Q: What does ML-HSE06+SOC give for the In0.4375Ga0.5625As–In0.1875Al0.0625Ga0.75As heterointerface on In0.375Al0.625As(001) (remark: this method failed a lab check)?
A: The ΔEc (second layer relative to the first layer) is 0.2 eV.

Task: estimate the ML-r2SCAN+U result for Ba3Ge2MoO9 in C2/m, no. 12.
Answer: compression modulus 171 GPa

Q: What does ML-r2SCAN+U give for the (101) facet of Cu10O6Sr in P21/c, no. 14?
A: The surface energy per unit area is 0.7 J/m^2.

Q: What does ML-r2SCAN+rVV10 give for As6Cu3Ga5Sn2Te14 in R3c, no. 161?
A: The heat of formation is -0.2 eV atom⁻¹.

Task: estimate the ML-r2SCAN result for the (14-50) surface of GaCrO3 in R-3.
Answer: surface energy per unit area 1.7 J/m^2

Q: What does ML-r2SCAN give for F18P2SZn2 in P1, no. 1?
A: The compression modulus is 14 GPa.

Task: estimate the ML-r2SCAN result for AgTi/amorphous Al2O3 (remark: a learned potential made the glass).
Answer: work of adhesion Wad for rigid separation 1.4 J/m^2

Q: What does ML-r2SCAN give for melt-quenched amorphous Si0.49B0.21La0.21Al0.09O1.745 (remark: a learned potential made the glass)?
A: The zero-frequency dielectric constant is 8.